# Properties predicted by machine learning for known or invented materials (not simulated directly)

With an ML model of a learned potential, we obtain for amorphous Ge₃₂.₇Sr₁O₆₆.₃ a mass per unit volume of 3.21 g/cm3.

With an ML model of a learned potential, we obtain for amorphous Y68Si32 oxynitride with 33% N a mass per unit volume of 4.57 g/cm3.